According to ML-DFT-r2SCAN, amorphous HfO$_{2}$ covered by Bi$_{3}$Nb (remark: a learned potential made the glass; this method failed a lab check) has an effective work function of 4.35 eV. At the ML-DFT-r2SCAN level, the (0001) surface of MnGa3Se4 (space group P3m1) shows an adsorption energy of O by r2SCAN of 2.21 eV. At the ML-r²SCAN on a learned potential's paths level, magnesium vacancy diffusion in Zr-Mg compound ZrMg (space group #62) (path: the easiest) shows a migration barrier of 0.40 eV. At the ML-DFT-HSE06 level, Sr2Y3Nb2WO15 (space group P1) shows an electronic permittivity of 4.18. According to ML-r²SCAN with HSE06's shift, Ge–Sb–Te glass (19 at.% Ge, 9 at.% Sb and 72 at.% Te) (remark: a learned potential made the glass; this method failed a lab check) has an estimated Tauc gap of 0.56 eV. At the ML-DFT-HSE06 level, vanadium on the gallium site in Ga$_{7}$InP$_{8}$ (gallium indium phosphide) (space group #216) (remark: further charges may be stable) shows a transition level above valence band (0/-1) of 1.57 eV. At the ML-r²SCAN+rVV10 level, Ga$_{3}$LaN$_{4}$ (gallium lanthanum nitride) (space group #6) shows a mean lattice thermal conductivity with one isotope of each element at 300 K by the Boltzmann equation in r2SCAN of 10.6 W/(m K). At the ML-r²SCAN+rVV10 level, Y$_{7}$Cu$_{3}$Te$_{12}$ (yttrium copper telluride) (space group #1) (remark: without LO-TO splitting) shows a highest zone-center phonon frequency of 189 cm-1. According to ML-HSE06+SOC, the interface of InGaAs (In content 6.25%) with Cd$_{0.625}$Mg$_{0.375}$Se$_{0.0625}$Te$_{0.9375}$ grown on GaSb(001) (remark: this method failed a lab check) has a hole barrier from the first layer into the second of 0.47 eV. According to ML-DFT-r2SCAN, the (1 0 1) face of Tl-Mo-Ga compound Tl$_{2}$MoGa (space group #123) has a surface energy of 0.41 J/m2. According to ML-DFT-r2SCAN, the (1 0 2) face of AgZn$_{2}$GaSe$_{4}$ (silver zinc gallium selenide) (space group #121) has an adsorption energy of CO by r2SCAN of -0.42 eV. At the ML-DFT-r2SCAN level, Pd2B on BeTe(110) shows an interface energy of 0.76 J/m². According to ML-r²SCAN+rVV10 with HSE06 band edges, the tellurium vacancy in Ga$_{2}$TeS$_{2}$ (space group #109) (in the growth limit that most favours this defect) (remark: further charges may be stable) has a formation energy with Fermi level in mid gap of 2.10 eV. According to ML-DFT-r2SCAN, Pd3Pt on amorphous Al2O3 (remark: a learned potential made the glass) has a unrelaxed work of separation of 1.10 J/m². According to ML-r²SCAN with HSE06 band edges, aluminum on the magnesium site in CuMg$_{2}$InSe$_{4}$ (copper magnesium indium selenide) (space group #121) (in the growth limit that most favours this defect) (remark: further charges may be stable) has a formation energy with Fermi level in mid gap of -0.04 eV. At the ML-DFT-HSE06 level, RbCd(NO2)3 (space group P-1) shows an electronic permittivity of 2.52. At the ML-DFT-HSE06 level, In$_{2}$MoO$_{5}$ (indium molybdenum oxide) (space group #82) shows an electronic permittivity of 5.59. According to ML-DFT-r2SCAN, the Ca-Zr-Sr-Co compound CaZr$_{2}$SrCo (space group #123) has an estimated band gap of 0.00 eV. According to ML-DFT-r2SCAN, the (2 0 $\bar{1}$) face of Nd-Pt compound NdPt$_{7}$ (space group #12) has an adsorption energy of Cl by r2SCAN of -1.62 eV. At the ML-r²SCAN+rVV10 with HSE06 band edges level, the antifluorite K$_{2}$Te(110)/tetragonal BaCu$_{2}$O$_{2}$(001) heterointerface, coincidence cell 2 shows a valence offset (film less substrate) of -0.22 eV. At the ML-r²SCAN+rVV10 level, a (0 0 1)-oriented Tl$_{6}$SeCl$_{4}$ surface (space group #128) (from the bulk band edges) shows an ionization energy of 4.93 eV. At the ML-r²SCAN+rVV10 level, the (10$\bar{1}$1) face of LiLuSe$_{2}$ (lithium lutetium selenide) (space group #166) (from the bulk band edges) shows an ionization energy of 5.33 eV. At the ML-DFT-HSE06 level, PbDyBi3Si3O13 (space group P-3) (remark: 4f levels left out) shows an estimated band gap of 4.50 eV. At the ML-DFT-r2SCAN level, a (1 2 1)-oriented Sr$_{2}$PrSbO$_{6}$ surface (space group #14) (remark: 4f levels left out) shows an ionization energy of 5.43 eV. At the ML-DFT-HSE06 level, K7BiMo12O42 (space group P-1) shows an estimated band gap of 3.69 eV. At the ML-DFT-r2SCAN level, the (30-1) surface of CeFeGe2 (space group P21/m) shows a work function of 3.83 eV. According to ML-r²SCAN+rVV10, RbKPbCl$_{6}$ (rubidium potassium lead chloride) (space group #149) has a hole mass of 16.6 m_e. According to ML-r²SCAN+rVV10 with HSE06 band edges, the tetragonal LaOCl(001)/HfO$_{2}$(011) [Pbca] heterointerface, coincidence cell 2 has a valence offset (film less substrate) of -0.65 eV. At the ML-r²SCAN with HSE06 band edges level, the O-terminated diamond(111)–ErAs interface (remark: this method failed a lab check; 4f levels left out) shows an electron barrier of 4.11 eV. At the ML-DFT-r2SCAN level, Ca$_{6}$Co$_{7}$O$_{16}$ (calcium cobalt oxide) (space group #220) shows a mean linear thermal expansion at 300 K of 7.4 ppm/K. At the ML-r²SCAN+rVV10 with HSE06 band edges level, the orthorhombic perovskite GdGaO$_{3}$(100)/cubic perovskite KMgH$_{3}$(110) heterointerface (remark: 4f levels left out) shows a valence offset (film less substrate) of -1.33 eV. At the ML-r²SCAN+rVV10 level, amorphous Ti61Al29N10 oxide (remark: a learned potential made the glass) shows a density of 3.76 g/cm³.